Estimated by a model fitted to DFT

We ran ML-estimated HSE06 on S on O's site next to interstitial Fe in monoclinic HfO2 and found that its energy gain upon S_O(0) + Fe_i(+2) → S_O–Fe_i(+2) is 0.68 eV.